Rough figures, taken from calculations and perturbed at random

Task: estimate the approximate HSE result for the zinc-copper pair (Zn_Al–Cuᵢ) in alpha-aluminum(III) oxide (remark: Zn_Al–Cu_i can rearrange into a lower defect).
Answer: pairing energy (isolated defects minus complex) for Fermi energy at mid-gap 0.87 eV